Source of all values: a machine-learned model estimating the named method's output, not calculations or measurements. Some random noise has been added.

For reference, the surrogate HSE06 pair binding strength (energy by which the neutral pair lies below its separate neutral constituents) for Ti substituting for W and one O atom in place of a host S atom in adjacent positions in the bulk 2H-WS2 lattice is about 0.4 eV.
Next is zinc-blende GaAs with the Pt_i defect sitting right next to the Si_As substitutional defect, where surrogate HSE06 puts the defect binding energy (pair and separate parts all uncharged, positive means bound) at 1.3 eV.
Result for the Cr interstitial and one Be atom in place of a host C atom side by side in C (remark: all defects neutral), surrogate HSE06 level, defect-defect binding energy: 6.7 eV.
Property: pair binding energy (energy of the isolated neutral defects minus that of the neutral pair); system: the P-on-O substitution and W occupying one Hf site on neighbouring sites in monoclinic HfO2; surrogate HSE06 value: about 2.1 eV.
The surrogate HSE06 prediction for the neutral complex binding energy of the V_As defect paired with one Co atom in place of a host Ga atom at nearest-neighbour distance in zinc-blende GaAs is 1.3 eV.
In the surrogate HSE06 description of As on the Mo sublattice paired with Mg on the Te sublattice at nearest-neighbour distance in monolayer MoTe2, the pair binding energy (neutral charge states, negative if unbound) is 1.89 eV.
What does surrogate HSE06 give for the pair binding strength (energy by which the neutral pair lies below its separate neutral constituents) of the centre in anatase TiO2 resulting from the capture of the Au_i defect by the O vacancy? 3.33 eV.
In the case of the nearest-neighbour pair of the Ta-on-Be substitution and the Be monovacancy in BeO, the binding energy (neutral pair relative to its separate neutral parts, positive if bound) from surrogate HSE06 is 8.67 eV.
Our surrogate HSE06 estimate of the neutral-pair binding energy (positive when the pair is more stable than its separate neutral parts) for InGaAs2 with H at a site normally held by As sitting right next to a single Sn atom replacing Ga is 1.0 eV.
The value we adopt for the surrogate HSE06 pair binding energy (neutral charge states, negative if unbound) of a single Hf interstitial directly beside substitutional Cd on the Ti site in tetragonal SrTiO3 is about 6.2 eV.
Question: For the nearest-neighbour configuration of the Nb-on-W substitution and Zr at a site normally held by W in bulk 2H-WS2, what is the neutral-pair binding energy (positive when the pair is more stable than its separate neutral parts) in surrogate HSE06? Answer: 0.4 eV.
According to surrogate HSE06, the neutral-pair binding energy (positive when the pair is more stable than its separate neutral parts) for the 1NN complex of the Cr_i defect with the Al_i defect in AlN equals 0.55 eV.
For a system consisting of an interstitial F atom in the first coordination shell of Br substituting for O in wurtzite ZnO, the surrogate HSE06 binding energy (drop in energy from two distant neutral defects to one neutral pair) is about 1.65 eV.
With the surrogate HSE06 functional, the pair stabilization energy (energy saved by combining two neutral defects into a neutral complex) for the 1NN complex of an interstitial O atom with the Nb interstitial in Cu2O works out to 2.3 eV.
[surrogate HSE06] The neutral complex binding energy for Ru at an interstitial site and an interstitial Zr atom side by side in ZrO2 (P21/c) is about -0.11 eV.
Checked the surrogate HSE06 pair binding energy for the Si_Sn substitutional defect next to the W interstitial in SnO (remark: all defects neutral) and got -0.8 eV.
For a system consisting of the nearest-neighbour configuration of interstitial Ti and the Mg-on-Hf substitution in HfO2 (Pca21), the surrogate HSE06 pair binding strength (energy by which the neutral pair lies below its separate neutral constituents) is 6.7 eV.
